Machine-learning estimates, not calculations

surrogate r2SCAN gives the Ni_In–V_In complex in charge state -2 in InP (F-43m) (zinc-blende) a migration barrier of 1.91 eV.
estimated HSE06 gives a nearest-neighbor pair of a Be_i interstitial and gold at a carbon site in 4H-SiC (remark: shallow levels aren't counted) a transition level below conduction band (0/-1) of 1.11 eV.
ML-estimated HSE06 predicts that the Ba_Hf-N_i complex in baddeleyite-type HfO2 has a neutral-state association energy of 3.23 eV.
estimated HSE06 predicts that the 1NN complex of a vacant S site with the Ca_Mo substitutional defect in 2H-MoS2 has a binding energy (positive if they attract) (Fermi level at mid-gap) of 0.88 eV.
estimated HSE06 predicts that a complex of fluorine substituting for oxygen and a Mo_Si substitution in sinoite (Si2N2O) (remark: shallow levels aren't counted) has a transition level below conduction band (0/-1) of 2.92 eV.
ML-predicted r2SCAN predicts that silicon migration by the vacancy mechanism in GaAs (F-43m) (zinc-blende, on As's site, paired with a vacancy of As, charge -1) has a long-range migration barrier of 2.51 eV.
ML-predicted HSE06 predicts that Si in place of one O atom beside In at an Y site in cubic Y2O3 (Ia-3) has a binding energy (positive if they attract) (between neutral defects) of 1.11 eV.
ML-estimated HSE06 predicts that I occupying one O site in the first coordination shell of substitutional C on the O site in β-Ga2O3 has a neutral complex dissociation energy of 1.05 eV.